Surrogate-model predictions

Crystal, Space group, System, Functional, Remark, Result
Ge, Fd-3m, "Co migration by the interstitial mechanism, diamond-cubic, charge 0", estimated r²SCAN, -, migration barrier 0.15 eV
HfSiO4, I41/amd, Cl on O's site next to Sn on Si's site, ML-HSE06, -, binding energy (positive if they attract) (Cl_O(-1) + Sn_Si(-2) → Cl_O–Sn_Si(-3)) 0.36 eV
indium phosphide, -, "Ni_i diffusion, +1 charge state", ML-r²SCAN, -, migration barrier 0.54 eV
rutile tin dioxide, P4_2/mnm, defect pair of substitutional N on the O site and substitutional Be on the Sn site, surrogate HSE06, -, binding energy (positive if they attract) (Fermi level at the valence band's top) 3.53 eV
4H-silicon carbide, -, "vacancy-mediated W diffusion on the Si sublattice, +1 charge state", estimated r²SCAN, -, migration barrier 5.56 eV
wurtzite GaN, P63mc, W on Ga's site next to interstitial H, ML-estimated HSE06, shallow levels aren't counted, transition level above valence band (+3/+2) 0.87 eV
aluminum nitride, -, defect pair of Be at an interstitial site and substitutional Sb on the Al site, ML-estimated HSE06, shallow levels aren't counted, transition level above valence band (+4/+2) 2.11 eV
wurtzite ZnO, P63mc, Mg on Zn's site next to Te on O's site, ML-predicted HSE06, shallow levels aren't counted, transition level above valence band (+1/0) 0.56 eV
cubic Y2O3, Ia-3, Ca on Y's site next to S on O's site, estimated HSE06, -, binding energy (positive if they attract) (Ca_Y(+1) + S_O(+4) → Ca_Y–S_O(+5)) 1.7 eV
zinc blende boron nitride, -, "Cr_i diffusion, +1 charge state", ML-predicted r²SCAN, -, migration barrier 1.77 eV
2H-WSe2, P63/mmc, Al on W's site next to Ca on W's site, ML-estimated HSE06, -, binding energy (positive if they attract) (Fermi level at the valence band's top) 1.31 eV
C, Fd-3m, Pd on C's site next to interstitial C, ML-predicted HSE06, -, binding energy (positive if they attract) (Pd_C(+1) + C_i(0) → Pd_C–C_i(+1)) 4.23 eV
gallium antimonide, -, defect pair of substitutional Si on the Ga site and substitutional O on the Sb site, ML-HSE06, -, binding energy (positive if they attract) (Fermi level at mid-gap) 0.67 eV
CuAu-I ordered InGaAs2, P-4m2, "Ba on Ga's site next to Si on In's site, an ordered alloy", surrogate HSE06, -, binding energy (positive if they attract) (Ba_Ga(0) + Si_In(+1) → Ba_Ga–Si_In(+1)) 0.55 eV
silicon, -, defect pair of substitutional Pd and substitutional Au, ML-predicted HSE06, -, binding energy (positive if they attract) (Au_Si(-1) + Pd_Si(0) → Au_Si–Pd_Si(-1)) 1.59 eV
ordered Hf0.5Zr0.5O2, Pc, "defect pair of substitutional I on the O site and substitutional C on the O site, an ordered alloy", surrogate HSE06, -, binding energy (positive if they attract) (Fermi level at mid-gap) 0.58 eV
zinc blende ZnS, -, defect pair of substitutional Zr on the Zn site and substitutional F on the S site, estimated HSE06, shallow levels aren't counted, transition level below conduction band (+3/+1) 1.92 eV
C54 titanium disilicide, -, vacancy-mediated Sr diffusion on the Ti sublattice, ML-r²SCAN, -, migration barrier 3.59 eV
zinc-blende GaP, F-43m, O on P's site next to Sc on Ga's site, surrogate HSE06, -, binding energy (positive if they attract) (O_P(0) + Sc_Ga(0) → O_P–Sc_Ga(0)) 0.8 eV
InGaZnO4, P2/m, "Mg on Zn's site next to S on O's site, an ordered alloy", ML-estimated HSE06, -, binding energy (positive if they attract) (Mg_Zn(0) + S_O(0) → Mg_Zn–S_O(0)) -0.2 eV
rutile GeO2, P42/mnm, C on O's site next to La on Ge's site, ML-estimated HSE06, shallow levels aren't counted, transition level above valence band (-1/-2) 3.35 eV
β-silicon nitride, -, defect pair of K at an interstitial site and Fe at an interstitial site, ML-predicted HSE06, shallow levels aren't counted, transition level above valence band (+2/+1) 2.32 eV
bixbyite In2O3, Ia-3, Te on O's site next to Ti on In's site, ML-HSE06, -, binding energy (positive if they attract) (between neutral defects) 0.38 eV
α-quartz silica, P3_221, defect pair of Cu at an interstitial site and substitutional As on the O site, ML-estimated HSE06, shallow levels aren't counted, transition level above valence band (+2/+1) 1.3 eV